Surrogate-model predictions (not calculations)

With ML-r2SCAN+rVV10, we obtain for monolayer WSe2 on Hf(0001) a unrelaxed work of separation of 1.67 J/m².